Estimates for ideal, clean interfaces

{"formula": "P4/mbm Nb3B2(110) on Pmmn Ag3Sn(001)", "xc": "surrogate r2SCAN+rVV10", "W_sep [J/m^2]": 3}
{"formula": "C2/m TaSb2(10-1) on C2/c LiTa3O8(010)", "xc": "surrogate r2SCAN+rVV10", "remark": "this method failed a lab check: work of separation", "W_sep [J/m^2]": 0.48}
{"formula": "CsCl-type HoHg(110) on top of β-CdUO₄(010)", "xc": "surrogate r2SCAN+rVV10", "remark": "this method failed a lab check: work of separation", "W_sep [J/m^2]": 2.69}
{"formula": "monoclinic TaSe₃(001) on top of tetragonal BaTiO₃(110)", "xc": "surrogate r2SCAN+rVV10", "remark": "this method failed a lab check: work of separation", "W_sep [J/m^2]": 0.63}
{"formula": "P-62m Pt2Ge(10-11) on P63/mmc V2AlC(0001)", "xc": "surrogate r2SCAN+rVV10", "W_sep [J/m^2]": 4.67}
{"formula": "rutile RuO₂(110) on top of orthorhombic Nb₃B₄(001)", "xc": "surrogate r2SCAN+rVV10", "W_sep [J/m^2]": 4.98}
{"formula": "P63/mmc CaIn2P2(10-10) on R-3m Ba3V2O8(01-12)", "xc": "surrogate r2SCAN+rVV10", "W_sep [J/m^2]": 0.51}
{"formula": "pyrochlore Lu₂Sn₂O₇(110) on top of pyrochlore Ca₂Ta₂O₇(110)", "xc": "surrogate r2SCAN+rVV10", "W_sep [J/m^2]": 3.23}
{"formula": "cubic ZrMo₂(111) on top of hexagonal Ho(0001)", "xc": "surrogate r2SCAN+rVV10", "W_sep [J/m^2]": 3.72}
{"formula": "orthorhombic Ta₅B₆(010) on top of rhombohedral BaSnF₆(11-20)", "xc": "surrogate r2SCAN+rVV10", "remark": "this method failed a lab check: work of separation", "W_sep [J/m^2]": 0.45}
{"formula": "rhombohedral Ca₂Pt₃O₈(0001) on top of cubic SnF₃(111)", "xc": "surrogate r2SCAN+rVV10", "W_sep [J/m^2]": 1.2}
{"formula": "tetragonal Nb₃Si₂(100) on top of orthorhombic Ge₂ON₂(110)", "xc": "surrogate r2SCAN+rVV10", "remark": "this method failed a lab check: work of separation", "W_sep [J/m^2]": 2.67}
{"formula": "cubic SrTiO₃(100) on top of orthorhombic AgCuS(110)", "xc": "surrogate r2SCAN+rVV10", "W_sep [J/m^2]": 0.88}
{"formula": "Pnma YScO3(001) on I4/mmm Sr3Ti2O7(001)", "xc": "surrogate r2SCAN+rVV10", "W_sep [J/m^2]": 1.06}
{"formula": "fcc Cu(100) on top of tetragonal SnO(001)", "xc": "surrogate r2SCAN+rVV10", "remark": "this method failed a lab check: work of separation", "W_sep [J/m^2]": 1.3}
{"formula": "P6/mmm YCo5(0001) on F-43m LiAlSi(110)", "xc": "surrogate r2SCAN+rVV10", "remark": "this method failed a lab check: work of separation", "W_sep [J/m^2]": 3.05}
{"formula": "orthorhombic FeAl₃Si₂(001) on top of chalcopyrite-type CuPN₂(101)", "xc": "surrogate r2SCAN+rVV10", "remark": "this method failed a lab check: work of separation", "W_sep [J/m^2]": 3.14}
{"formula": "hexagonal WC(10-10) on top of L10 MnPt(101)", "xc": "surrogate r2SCAN+rVV10", "W_sep [J/m^2]": 3.49}
{"formula": "hexagonal WC(10-10) on top of cubic InP(100)", "xc": "surrogate r2SCAN+rVV10", "remark": "this method failed a lab check: work of separation", "W_sep [J/m^2]": 2.51}
{"formula": "B2 HoRh(100) on top of orthorhombic HfSi₂(010)", "xc": "surrogate r2SCAN+rVV10", "W_sep [J/m^2]": 4.94}
{"formula": "orthorhombic TlI(111) on top of cubic CsPbF₃(100)", "xc": "surrogate r2SCAN+rVV10", "W_sep [J/m^2]": 0.29}
{"formula": "I-42d CuAlS2(101) on Pnma GdScO3(001)", "xc": "surrogate r2SCAN+rVV10", "W_sep [J/m^2]": 1.68}
{"formula": "tetragonal Cu₂HgSiTe₄(001) on top of antiperovskite Na₃OCl(100)", "xc": "surrogate r2SCAN+rVV10", "W_sep [J/m^2]": 0.86}
{"formula": "rhombohedral KLaS₂(10-14) on top of tetragonal CdZnTe₂(112) [zincblende (110)]", "xc": "surrogate r2SCAN+rVV10", "W_sep [J/m^2]": 0.45}